{"compound": "Pm-3m LaPd3(100) on R-3m B6O(01-12)", "method": "ML-r2SCAN+rVV10", "remark": "this method failed a lab check", "ideal work of separation (W_sep) [J m-2]": 3.30}
{"compound": "ML MoS2–amorphous Ac0.6Al0.4O1.5 interface", "method": "ML-r2SCAN with hybrid band edges", "remark": "a learned potential made the glass; this method failed a lab check", "electron tunneling barrier [eV]": 3.33}